Machine-learning estimates, not calculations

When P63/mmc LaSeF (0001) deposited on P63/mmc LiO (10-10) is calculated with ML-estimated r2SCAN+rVV10, the work of separation is 1.14 J/m². We ran ML-estimated r2SCAN+rVV10 on Cmcm VB(010) on Fm-3m MgO(100) (remark: this method failed a lab check: work of separation) and found that its work of separation is 3.13 J/m². When Pnma GdGaO3 (001) deposited on P42/mnm MgF2 (100) is calculated with ML-estimated r2SCAN+rVV10, the work of separation is 1.7 J/m². When a film of Hf (0001) on TiSi (210) is calculated with ML-estimated r2SCAN+rVV10 (remark: this method has passed no lab check, and failed one on pairs that react), the work of separation is 3.5 J/m². When Pm-3m NiAl (110) deposited on P3121 GeO2 (01-11) is calculated with ML-estimated r2SCAN+rVV10 (remark: this method failed a lab check: work of separation), the work of separation is 2.19 J/m². We ran ML-estimated r2SCAN+rVV10 on Pm-3m Na3OCl (110) deposited on Cc Cu2GeSe3 (010) and found that its work of separation is 0.79 J/m². When P63/mmc Re (0001) deposited on P63mc CdS (11-20) is calculated with ML-estimated r2SCAN+rVV10 (remark: this method failed a lab check: work of separation), the work of separation is 1.96 J/m². We ran ML-estimated r2SCAN+rVV10 on Fm-3m ThSe (100) deposited on Fm-3m AcH2 (111) and found that its work of separation is 1 J/m². When I4/m Ti5Te4 (100) deposited on P63/mmc Sr (10-10) is calculated with ML-estimated r2SCAN+rVV10, the work of separation is 0.94 J/m². When Pnma TiB(001) on Cmcm ZrSi2(021) is calculated with ML-estimated r2SCAN+rVV10, the work of separation is 3.34 J/m². We ran ML-estimated r2SCAN+rVV10 on P3121 GaAsO4(01-12) on Fm-3m KI(100) and found that its work of separation is 0.36 J/m². When I4/mcm Ni2B (101) deposited on Pnma Cr3C (001) is calculated with ML-estimated r2SCAN+rVV10, the work of separation is 5.27 J/m². When P-3m1 Pr2O2S (01-11) deposited on P42/mmc PtS (110) is calculated with ML-estimated r2SCAN+rVV10, the work of separation is 1.06 J/m². We ran ML-estimated r2SCAN+rVV10 on Fm-3m Ir (111) deposited on F-43m CdTe (111)B (remark: this method failed a lab check: work of separation) and found that its work of separation is 1.84 J/m². We ran ML-estimated r2SCAN+rVV10 on R-3m HgIn (10-14) deposited on Pmc21 AlInN2 (100) [wurtzite (11-20)] (remark: this method failed a lab check: work of separation) and found that its work of separation is 1.48 J/m². We ran ML-estimated r2SCAN+rVV10 on P6/mmm ThNi2(10-10) on R-3m RbSmSe2(10-14) (remark: this method failed a lab check: work of separation) and found that its work of separation is 1.49 J/m². We ran ML-estimated r2SCAN+rVV10 on Pnma ZrGe(010) on Fm-3m Pt(100) and found that its work of separation is 4.66 J/m². When P-3m1 Ni2In3 (10-10) deposited on P63/mmc MoS2 (0001) is calculated with ML-estimated r2SCAN+rVV10 (remark: this method failed a lab check: work of separation), the work of separation is 0.87 J/m². When F-43m InAs (100) deposited on Fm-3m MnO (100) is calculated with ML-estimated r2SCAN+rVV10, the work of separation is 0.93 J/m². When P42/mnm RuO2(110) on Fm-3m CaTe(100) is calculated with ML-estimated r2SCAN+rVV10 (remark: this method failed a lab check: work of separation), the work of separation is 1.11 J/m². We ran ML-estimated r2SCAN+rVV10 on Im-3m Ta(100) on R-3c LaAlO3(01-12) (remark: this method failed a lab check: work of separation) and found that its work of separation is 1.77 J/m². We ran ML-estimated r2SCAN+rVV10 on R-3m LiPb (01-12) deposited on Ia-3 Mg3P2 (110) (remark: this method failed a lab check: work of separation) and found that its work of separation is 0.82 J/m². We ran ML-estimated r2SCAN+rVV10 on Imm2 Cu2SnTe3(121) on Fm-3m ThN(100) and found that its work of separation is 1.61 J/m². We ran ML-estimated r2SCAN+rVV10 on Fd-3m YPt2 (111) deposited on I4/mmm TiAl3 (001) and found that its work of separation is 3.94 J/m².